# Properties predicted by machine learning for real and hypothetical materials

Task: estimate the ML-HSE result for silver calcium antimonide (AgCaSb) (Pnma, No. 62).
Answer: electronic permittivity 12.7

Q: What does ML-r²SCAN give for an isolated Cu impurity in fcc Rh?
A: The heat of solution from its element is 0.30 eV.

Task: estimate the ML-r²SCAN result for the (310) surface of Ag2HfIrO5 (Cmc21).
Answer: surface energy 1.05 J/m²

Q: What does ML-r2SCAN+rVV10 give for Si0.6Ca0.25B0.15Ox glass (remark: a learned potential made the glass)?
A: The density is 2.48 g/cm³.